Estimates for ideal, clean interfaces

According to ML-r2SCAN+rVV10, Pm-3m CoGa(110) on Pm-3m ErMg(100) has a work of separation of 3.08 J/m².
According to ML-r2SCAN+rVV10, a PdSb2 (110)/MgPd (110) junction has a work of separation of 2.02 J/m².
At the ML-r2SCAN+rVV10 level, a CoAl (110)/ZrRu (111) junction shows a work of separation of 4.11 J/m².
According to ML-r2SCAN+rVV10, a SiSe2 (010)/BaSnO3 (110) junction has a work of separation of 0.34 J/m².
According to ML-r2SCAN+rVV10, a Mo2N (001)/Cu2ZnGeTe4 (001) junction (remark: this method failed a lab check: work of separation) has a work of separation of 2.04 J/m².
At the ML-r2SCAN+rVV10 level, a Zr5Al3C (10-10)/Nb2B3 (010) junction shows a work of separation of 3.72 J/m².
According to ML-r2SCAN+rVV10, Im-3m Fe(110) on P63/mmc Ti(0001) has a work of separation of 5.34 J/m².
According to ML-r2SCAN+rVV10, a Tl (0001)/BaF2 (111) junction (remark: this method failed a lab check: work of separation) has a work of separation of 0.32 J/m².
According to ML-r2SCAN+rVV10, Li (110) deposited on SiO2 (0001) (quartz structure) (remark: this method failed a lab check: a work of adhesion's change between two substrates) has a work of separation of 0.49 J/m².
At the ML-r2SCAN+rVV10 level, R-3m RbLuO2(0001) on P63mc ZnO(0001)A shows a work of separation of 0.82 J/m².
At the ML-r2SCAN+rVV10 level, a ScSb (100)/CuSbS2 (001) junction (remark: this method failed a lab check: work of separation) shows a work of separation of 0.67 J/m².
According to ML-r2SCAN+rVV10, a Mo3Si (100)/V3Sb (100) junction has a work of separation of 5.07 J/m².
According to ML-r2SCAN+rVV10, a CoSn (0001)/cubic C (111) junction (remark: this method failed a lab check: work of separation) has a work of separation of 5.04 J/m².
At the ML-r2SCAN+rVV10 level, a Mo2B (101)/TiW (100) [bcc (100)] junction shows a work of separation of 5.34 J/m².
According to ML-r2SCAN+rVV10, Fm-3m LaMg3(110) on P63/mmc MoS2(0001) (remark: this method failed a lab check: work of separation) has a work of separation of 1.01 J/m².
At the ML-r2SCAN+rVV10 level, a Bi2Ir2O7 (110)/K2S (110) junction (remark: this method failed a lab check: work of separation) shows a work of separation of 1.19 J/m².